ML-HSE predicts that BaSr2(AsO4)2 (R-3m, no. 166) has an ε∞ of 3.1.

ML-r²SCAN gives tungsten-copper metallic glass (63 at.% W and 37 at.% Cu) (remark: a learned potential made the glass) an energy of formation from the elements of 0.4 eV atom⁻¹.

ML-r²SCAN+rVV10 with HSE06 band edges predicts that the GeSb2Te4(0001)/Ag2ZnSnS4(001) interface has a hole barrier from GeSb2Te4 into Ag2ZnSnS4 of 0.4 eV.

ML-HSE predicts that Nd2SiO5 (P21/c, no. 14) has an ε∞ of 3.5.

ML-r²SCAN predicts that ScHf3As4 (I4/mmm, no. 139) has an estimated E_gap of 0.0 eV.

ML-r²SCAN predicts that a neutral F vacancy in CuMgZnF6 (P42nm) (F-rich) has an energy of formation of 4.3 eV.

ML-HSE gives KSb3Te8 (P-3m1, no. 164) a formation energy of -0.2 eV atom⁻¹.

ML-r²SCAN predicts that Zn4SnO5(001) surface (P21, no. 4) has a VBM depth below vacuum of 5.5 eV.